Estimates, from a fitted model

Each compound, then its ML-estimated atomic volume [Å³]
Ge1 Na4 S4, 22.6
N6 O1 Ru2 Sr6, 17.82
Fe4 P11 Te2 Ti11, 15.21
BaTm2PbS5, 24.9
Ag1 F6 Mo1 O2, 14.44
C3 Li2 N5 Ni1, 11.19
Hg3BCN0.99O0.01Cl2, 22.0
Ge2 O12 S1 Sr5, 15.06
Li3InN2 [Ia-3], 10.25
B2 O13 S1 Te2 Tl6, 17.27
Ho6PdI10, 36.0
NaEuP2H2CO7, 11.81
Co3 Fe2 Si1 [P4/mmm, #123], 11.30
F6 K2 S3, 18.61
LuAl0.8F0.2B4, 9.86
As2 Br1 Nd5 O10, 16.11
Cl1 Co2 O4 V1, 13.40
As1 Au1 Br3 C3 Y9, 22.2
MnH6C6SO3Cl, 12.12
La2 S7 Sr1 W1, 23.5
Br1 O5 Si2 Tm1, 14.69
AsH5AuC5BrO, 13.60
LaFe5N17O16, 14.62
La4 N2 Se1 Te2, 27.0